# Learned estimates of DFT results

* Cu5InTe4 in Pm: ML-r2SCAN+rVV10 magnetic moment per atom 0.000 Bohr magnetons per atom
* Ca3Cd3(PO4)4 in C2/c, #15: ML-r2SCAN shifted to the HSE06 gap direct absorption onset at α = 10 μm⁻¹ 6.91 eV